| Crystal | Space group | System | Method | Remark | Result |
|---|---|---|---|---|---|
| Sb | R-3m | dilute Cu solute | ML-r2SCAN+rVV10 | - | solution enthalpy referenced to the pure solute element 1.14 eV |
| Tl2SiS3 | P-1 | neutral V_{Tl} defect, Tl-rich limit | ML-r2SCAN+rVV10 | - | formation energy E_f 2.02 eV |
| Si0.65Al0.21Zr0.14O0.758N0.758 glass | - | - | ML-r2SCAN meta-GGA | a learned potential made the glass | static relative permittivity 9.4 |
| interface of germanium with SiGe (6.25% Ge), pseudomorphic on Ge(110) | - | - | ML-HSE06+SOC | this method failed a lab check | barrier height for electrons going from Ge to Si0.9375Ge0.0625 -0.42 eV |
| lithium gadolinium manganese oxide LiGdMnO3 | Cmcm | - | ML-r2SCAN+U | - | bulk modulus B0 100 GPa |
| lanthanum yttrium oxide La3YO6 | R-3 | vanadium substitutional on Y | ML-HSE06 hybrid DFT | further charges may be stable | (+1/0) charge transition level above the VBM 2.83 eV |
| Rb2In2ThS6 | C2/m | - | ML-r2SCAN+rVV10 | - | electron effective mass 0.58 m₀ |
| tricalcium divanadate | C2/c | - | ML-r2SCAN meta-GGA | - | effective mass of a hole (m*h) 5.2 m₀ |
| ruthenium palladium oxide RuPd3O8 | Immm | (001) face | ML-RPBE | - | adsorption energy of atomic oxygen at the GGA-RPBE level 2.66 eV |
| SrAsP | C2 | - | ML-r2SCAN meta-GGA | without LO-TO splitting | highest-frequency Γ mode without LO–TO splitting 394 cm-1 |
| HfTi2Ge6 | C222 | - | ML-r2SCAN meta-GGA | - | formation enthalpy -0.42 eV per atom |
| cesium strontium yttrium arsenide CsSr4YAs4 | P2/m | Te_{As} defect | ML-r2SCAN with HSE06 band edges | further charges may be stable | (+1/0) charge transition level above the VBM 1.46 eV |
| gallium arsenide–Tm0.6Ga0.4O1.5 interface | - | - | ML-r2SCAN with hybrid band edges | a learned potential made the glass; this method failed a lab check; 4f levels left out | CBO (Tm0.6Ga0.4O1.5 relative to GaAs) 1.26 eV |
| NaPb2IO6 | Fm-3m | - | ML-HSE06 hybrid DFT | - | predicted band-gap energy 4.24 eV |
| PdAl8 | I4/mmm | - | ML-r2SCAN meta-GGA | - | plasma frequency ωp 8.46 eV |
| CuBSe2 (101) [I-42d] with a lithium oxide (111) [Fm-3m] overlayer | - | - | ML-r2SCAN+rVV10 with HSE06 band edges | - | barrier height for holes going from Li2O to CuBSe2 -1.89 eV |
| lanthanum indium oxide | Pnma | H_{i} defect, defect formation energy minimized over growth conditions | ML-r2SCAN with HSE06 band edges | further charges may be stable | formation energy with the Fermi level at midgap 0.66 eV |
| NaMgAl3TiSi2O12(001) surface | C2 | from the bulk band edges | ML-r2SCAN meta-GGA | - | ionization energy 6.36 eV |
| boron nitride (0001) [P63/mmc]/barium titanate (110) [P4mm] | - | - | ML-r2SCAN+rVV10 | this method failed a lab check | work of separation (WoS) 0.41 J/m^2 |
| (La2O3)0.402(Sc2O3)0.173(ZrO2)0.252(HfO2)0.173 glass | - | - | ML-r2SCAN with HSE06's shift | a learned potential made the glass; this method failed a lab check | predicted Tauc gap 5.25 eV |
| sodium hydride (100) [Fm-3m]/copper aluminum disulfide (101) [I-42d] | - | - | ML-r2SCAN+rVV10 | this method failed a lab check | work of separation (WoS) 0.63 J/m^2 |
| gallium aluminum phosphide GaAl2P3 | Cc | O_{P} defect | ML-r2SCAN with HSE06 band edges | further charges may be stable | (0/-1) charge transition level above the VBM 1.67 eV |
| Cu5ZnGe2O8 | C2/m | - | ML-r2SCAN meta-GGA | - | elastic shear modulus 51 GPa |
| CaAs3O6 | R32 | - | ML-r2SCAN meta-GGA | - | elastic shear modulus 15.7 GPa |
| amorphous Sb8Se63Te29 | - | - | ML-r2SCAN+rVV10 | a learned potential made the glass | ρ 4.98 g/cm3 |
| Sr10Mg18Si9Sn3Ge4 | Cm | (11-1) surface | ML-r2SCAN meta-GGA | - | ionization energy 2.98 eV |
| silver (111) in contact with vanadium disilicide (11−21) | - | - | ML-r2SCAN+rVV10 | this method failed a lab check | interfacial cleavage energy 2.06 J/m^2 |
| amorphous SiO2/HfO2 with an oxide layer of 75% Li and 25% Al | - | - | ML-r2SCAN meta-GGA | a learned potential made the glass; this method failed a lab check; the HfO2 is largely crystalline | threshold-voltage change (ΔVTH) -0.674 V |
| lithium beryllium aluminum sulfide LiBe2AlS4 | Pbcm | - | ML-r2SCAN meta-GGA | - | effective mass of a hole (m*h) 1.12 m₀ |
| copper platinum tin oxide CuPt2SnO7 | P-1 | - | ML-HSE06 hybrid DFT | - | predicted band-gap energy 2.56 eV |
| magnesium titanium carbide MgTi4C3 | R-3m | - | ML-r2SCAN meta-GGA | - | plasma frequency ωp 2.57 eV |
| dipotassium monoxide | P-3m1 | - | ML-r2SCAN+rVV10 | without LO-TO splitting | highest-frequency Γ mode without LO–TO splitting 263 cm-1 |